Estimates, from a fitted model

Example 2.3. ZnB2F8 has an ML-estimated formation enthalpy of -2.93 eV/atom. Example 2.3. LaBiTeSeO has an ML-estimated band gap of 0.57 eV. Example 2.3. Zn0.8Mg0.2Se has an ML-estimated thermal conductivity of 0.022 W/(cm K). Example 2.3. Mg0.9Mn0.1O2H2 has an ML-estimated C_13 of 5.5 GPa.